Surrogate-model predictions

The Cd_La-H_i pair in hexagonal La2O3 was studied in ML-HSE06, where its binding energy in the neutral charge state equals 4.81 eV.
Substitutional Sb on the Al site paired with an interstitial F atom at nearest-neighbour distance in α-Al2O3 was studied in ML-estimated HSE06 (remark: shallow levels aren't counted), where its +2/+1 thermodynamic level (from VBM) equals 0.71 eV.